ordered AlSb₀.₁₂₅As₀.₈₇₅ in F-43m, N_As center by ML-r2SCAN with HSE06 band edges (remark: further charges may be stable) -> transition level above valence band (0/-1) 1.60 eV
Te3SeO8 in P-1 by ML-DFT-r2SCAN -> electronic permittivity by r2SCAN 4.56
melt-quenched amorphous Si₂₉.₁La₅.₁O₆₅.₈ by ML-r2SCAN+rVV10 (remark: a learned potential made the glass) -> density 2.92 g/cm³
Ra₂YNbO₆ in Fm-3m, (110) facet by ML-DFT-r2SCAN -> ionization potential 5.37 eV
HfRh/a-ZrO₂ stack by ML-DFT-r2SCAN (remark: a learned potential made the glass; this method failed a lab check) -> effective work function 3.81 eV
ScAl₃C₃ in P6₃/mmc, Hᵢ center by ML-r2SCAN with HSE06 band edges (remark: further charges may be stable) -> transition level above valence band (+1/0) 0.72 eV
melt-quenched amorphous Al–Hf–O–N (36 at.% Al, 7.9 at.% Hf, 28.6 at.% O and 27.5 at.% N) by ML-r2SCAN+rVV10 (remark: a learned potential made the glass) -> density 4.71 g/cm³
junction between NaNbO₃ and BiInO₃, pseudomorphic on KTaO₃(001) by an ML model of a dielectric-dependent hybrid+SOC (remark: this method failed a lab check) -> hole barrier from the first layer into the second -0.68 eV